Q: What does ML-DFT-r2SCAN give for orthorhombic Ba6Al4Si2Ge3 (space group Pmma)?
A: The C13 is 21 GPa.

Q: What does ML-DFT-r2SCAN give for monoclinic SrGe(AsO4)2 (space group C2/m)?
A: The C13 is 34 GPa.

Task: estimate the ML-DFT-r2SCAN result for tetragonal Sr2Ni4ZnGe3 (space group P-4m2).
Answer: C13 82 GPa

Q: What does ML-DFT-r2SCAN give for tetragonal Tl2PdF4 (space group I4/mmm)?
A: The C13 is 25 GPa.

Q: What does ML-r2SCAN+rVV10 give for tetragonal Nb2TeAsSeS2 (space group P4mm)?
A: The C13 is 24 GPa.

Q: What does ML-DFT-r2SCAN give for HfZr3Ti4Ge8 (space group I4/mcm)?
A: The C13 is 65 GPa.

Task: estimate the ML-DFT-r2SCAN result for monoclinic La2CoCuAg (space group P2_1/m).
Answer: C13 40 GPa

Task: estimate the ML-DFT-r2SCAN result for monoclinic La8Se3S4 (space group C2/m).
Answer: C13 51 GPa

Task: estimate the ML-DFT-r2SCAN result for monoclinic TaPd4In (space group C2/m).
Answer: C13 122 GPa

Q: What does ML-r2SCAN+U give for Y3Si2O8 (space group P21/c)?
A: The C13 is 81 GPa.

Q: What does ML-DFT-r2SCAN give for tetragonal NbNiSi2 (space group P4/nmm)?
A: The C13 is 124 GPa.

Q: What does ML-DFT-r2SCAN give for tetragonal Zr3TiO8 (space group I-42m)?
A: The C13 is 118 GPa.

Q: What does ML-DFT-r2SCAN give for monoclinic Na6Hf2S7 (space group C2/c)?
A: The C13 is 25 GPa.

Task: estimate the ML-DFT-r2SCAN result for hexagonal BaAl2O4 (space group P6_3).
Answer: C13 59 GPa

Q: What does ML-r2SCAN+U give for LaMnF6 (space group Pnma)?
A: The C13 is 49 GPa.

Q: What does ML-r2SCAN+U give for trigonal Mn4Cu15Ge2O30 (space group P-3)?
A: The C13 is 116 GPa.